La2B2Ca3 (C2/m), (100) surface | ML-DFT-r2SCAN | E_vac − E_F: 2.9 eV
(101)-oriented Ca₂WO₅ surface (Pnma) | ML-DFT-r2SCAN | specific surface energy: 0.8 J m-2
AgZnGaS₃ (Cm) | ML-DFT-r2SCAN | ε(0): 9
cubic SrTiO₃ (100) covered by marcasite-type NiSb₂ (010) | ML-r²SCAN+rVV10 with HSE06 band edges (remark: this method failed a lab check) | E_c − E_F at the interface: 0.7 eV
MnVNpO₆ (C2/c) | ML-r²SCAN+U | CBM effective mass: 5 m_e
YAu₂ (R32) | ML-DFT-r2SCAN | plasma frequency ω_p: 4.2 eV
ZnS₁₋ₓTeₓ (x = 0.5625)/AlₓGa₁₋ₓAs (x = 0.25) heterojunction, pseudomorphic on GaAs(001) | ML-HSE06+SOC (remark: this method failed a lab check) | barrier height for holes going from ZnS₀.₄₃₇₅Te₀.₅₆₂₅ to Al₀.₂₅Ga₀.₇₅As: -0.1 eV
BaSnF₆ (R3̄), K-for-Ba substitution | ML-r²SCAN with HSE06 band edges (remark: further charges may be stable) | (0/-) acceptor level above the valence band: 2.2 eV
BaInSi₄N₇ (P6₃mc) | ML-DFT-r2SCAN | electronic contribution to the dielectric constant from r2SCAN: 4.8
BiSc3Te2 (I4/mmm) | ML-DFT-HSE06 | predicted E_g: 0.0 eV
single-layer WSi₂N₄ contacted by Sb (011̄2) | ML-r²SCAN+rVV10 | rigid work of separation: 0.3 J m-2
LaNi2Al5 (Immm), (103) surface | an ML model of the study of adsorption in HSE06 (starting from r²SCAN's structures) | E_ads(O) from HSE06: -1.8 eV
Ca₆Co₅O₁₅ (C2) | ML-r²SCAN+U | CBM effective mass: 24 m_e
(0001)-oriented Ca₂Rh₃Bi surface (R3̄m) | ML-DFT-r2SCAN | E_vac − E_F: 2.8 eV
Bi₃RhSe₈ homobilayer | ML-r²SCAN+rVV10 (remark: this method failed a lab check) | reversible work of separation per unit interface area: 0.37 J m-2
Ba4Ga4Al (P-43m) | ML-DFT-r2SCAN | bulk modulus B: 29 GPa
Pr₂Ni₂Rh₃B₄ (Fmmm) | ML-DFT-r2SCAN (remark: 4f levels left out) | predicted E_g: 0.0 eV
trigonal CaMg₂As₂ (0001) covered by bcc Nb (110) | ML-r²SCAN+rVV10 with HSE06 band edges (remark: this method failed a lab check) | E_c − E_F at the interface: 0.4 eV
La₃ZnFe (I4/mmm) | ML-DFT-r2SCAN (remark: without LO-TO splitting) | highest optical phonon frequency at Γ: 173 cm-1
orthorhombic BaH₂ (100) covered by tetragonal ZrH₂ (112) | ML-r²SCAN+rVV10 with HSE06 band edges (remark: this method failed a lab check) | E_c − E_F at the interface: 1.0 eV
B2Se3 (R-3c), (10-10) surface, from the bulk band edges | ML-DFT-HSE06 | valence band maximum below the vacuum level: 5.9 eV
Zr in Ir at 850 K | ML-DFT-r2SCAN | ΔG_seg (bulk → GB): -0.7 eV
Ge–Sb–Se glass (10 at.% Ge, 10 at.% Sb and 80 at.% Se) | ML-r²SCAN+D3 (remark: a learned potential made the glass) | predicted band gap excluding tail states: 1.5 eV
bilayer PbF4 | ML-r²SCAN+rVV10 (remark: this method failed a lab check) | reversible work of separation per unit interface area: 0.44 J m-2
Na2LaSe3 (C2/m) | ML-r²SCAN+rVV10 | hole eff. mass: 2.2 m_e
In₀.₇₅Al₀.₂₅As₀.₁₂₅Sb₀.₈₇₅/AlAs₁₋ₓSbₓ (x = 0.875) heterojunction, pseudomorphic on GaAs₀.₃₁₂₅Sb₀.₆₈₇₅(001) | ML-HSE06+SOC (remark: this method failed a lab check) | barrier height for electrons going from In₀.₇₅Al₀.₂₅As₀.₁₂₅Sb₀.₈₇₅ to AlAs₀.₁₂₅Sb₀.₈₇₅: 0.3 eV
Ba₂NiF₆ (Cmce) | ML-DFT-HSE06 | electronic dielectric constant: 2.4
Al₀.₃₅Hf₀.₃₂Y₀.₂₅Ta₀.₀₈O₁.₇₄ glass | ML-r²SCAN+rVV10 (remark: a learned potential made the glass) | formation energy per atom (E_form): -3.6 eV/atom
Sc6SnSe5 (C2/m) | ML-DFT-r2SCAN | shear modulus μ: 46 GPa
ordered Sc₀.₁₂₅Al₀.₈₇₅N (Cm), Be-for-Al substitution | ML-DFT-HSE06 (remark: further charges may be stable) | (0/-) acceptor level above the valence band: 1.0 eV
KLuTe₂ (R3̄m), interstitial Lu | ML-DFT-HSE06 (remark: further charges may be stable) | (+/0) donor level above the valence band: 1.9 eV
NbCo2Zn (Fm-3m), (331) surface | ML-DFT-PBEsol | E_vac − E_F: 4.4 eV